Estimates, from a fitted model

For each compound: ML-estimated E_g [electron-volts]; ML-estimated Debye θ [K]; ML-estimated highest phonon frequency [meV]; ML-estimated formation enthalpy per atom [eV/atom]; ML-estimated shear modulus [GPa]
ZnIn2Te0.24Se3.76 is 1.79 210 27.6 -0.70 19.4
CaZrS2.52O0.48 is 2.40 360 61.9 -2.3 40.2
CrI1.25Cl0.75 is 2.47 150 39.5 -0.9 9.4
Li2CdGeTe4 is 1.11 180 43.0 -0.57 10.8
monoclinic Sm2Se4O11 [#15] is 4.48 280 110 -1.9 23.7
Eu3Ag2Si2S8 is 2.32 240 60.7 -1.4 22.4
CrCdTe2O2 is 0.95 210 69.0 -1.1 21.4
Cu2GeSe1.74S1.26 is 1.23 270 45.6 -0.33 26.8
Ba2.2Sr0.8SnSb2Se8 is 1.13 180 30.4 -1.2 16.6
MgAlAsO5 is 5.97 570 126 -2.6 55
Mn1.94Zn0.06As2Se5 is 1.51 190 34.6 -0.44 16.3
MoFeSe4S3Pb3 is 0.78 170 49.4 -0.50 16.3
NaYHgSe3 is 2.28 180 28.0 -1.3 17.5
Nd4Zr2S3O7 is 3.45 400 70.0 -3.5 65
LiHf2N3 is 2.24 460 80.1 -1.7 118
BaBe2V0.15Si1.85O7 is 3.43 580 141 -3.2 63
Ce0.95Ti0.05O2 is 3.19 450 63.7 -3.8 80
V2CoS5 is 0.42 360 52.3 -0.9 36.8
Bi2As2SO11 is 3.76 320 137 -1.5 34.6
Sn2WO6 is 2.28 340 107 -1.9 45.9
K2Ba3Si2Se8 is 3.06 180 55.8 -1.6 13.2
CuGa0.53Cr0.47O2 is 2.94 460 92.9 -1.7 62
DyWCl0.06Br0.94O4 is 3.36 260 112 -2.7 27.6
AuSb(PS3)2 is 1.82 200 68.9 -0.25 14.3
tetragonal KGaSO [#129] is 3.82 310 86.3 -1.7 22.6
cubic K2LaNaCl6 [#225] is 6.45 210 33.0 -2.4 9.3
P0.9Si0.1 is 1.54 360 76.3 -0.12 24.3
Sr2Cu2PtS2O2 is 1.86 260 68.8 -1.5 39.6
LaFe0.8Ni0.2O3 is 2.04 450 82.7 -2.8 73
KGeAsS5 is 2.45 220 56.1 -0.60 10.9
Na1.2Li0.8Sb3In2 is 0.53 170 32.5 -0.34 12.0
CaNaAlSe3 is 3.44 240 46.2 -1.6 18.3